These calculated values have been blurred a little, so none is exact.

Note on interstitial P diffusion in La2O3 (P-3m1, hexagonal, +5 charge state) (remark: The lowest form's or the saddle's largest moves, in the smaller cell and then in HSE06, add up to over 0.8 Å, so HSE06's value is less sure): upper limit on E_mig for 3D diffusion with approximate DFT-r2SCAN is about 3.81 eV.
The approximate DFT-r2SCAN data give the upper-bound migration barrier for 2D percolation within the (2 0 -1) plane for interstitial Ca diffusion in Ga2O3 (C2/m, β-phase, +2 charge state) as 1.6 eV.
Here the upper-bound migration barrier for 2D percolation within the (1 0 0) plane for interstitial Mo diffusion in Al2O3 (C2/m, θ-phase, +2 charge state, unpaired electrons: 2) is given by approximate DFT-r2SCAN as 1.70 eV.
The approximate DFT-r2SCAN functional places the upper limit on E_mig for 3D diffusion for interstitial Co diffusion in HfSiO4 (I41/amd, zircon-type, neutral, unpaired electrons: 1) at 2.49 eV.
